| compound | theory | ΔG_seg (bulk → GB) [eV] |
|---|---|---|
| Co alloyed with H (T = 650 K) | ML-DFT-r2SCAN | -0.21 |
| Al alloyed with Li (T = 550 K) | ML-DFT-r2SCAN | -0.22 |
| F in Cu at 500 K | ML-DFT-r2SCAN | -0.97 |
| O in Al at 800 K | ML-DFT-r2SCAN | -0.30 |
| Rh in Ni at 500 K | ML-DFT-r2SCAN | -0.26 |
| Ru alloyed with Sn (T = 700 K) | ML-DFT-r2SCAN | -0.69 |
| Ti in Cu at 750 K | ML-DFT-r2SCAN | -0.43 |
| Al alloyed with Mo (T = 450 K) | ML-DFT-r2SCAN | -0.36 |
| Al alloyed with Ga (T = 850 K) | ML-DFT-r2SCAN | -0.24 |
| Ni alloyed with In (T = 400 K) | ML-DFT-r2SCAN | -0.74 |
| Pt alloyed with I (T = 600 K) | ML-DFT-r2SCAN | -1.03 |
| Ni alloyed with P (T = 700 K) | ML-DFT-r2SCAN | -1.02 |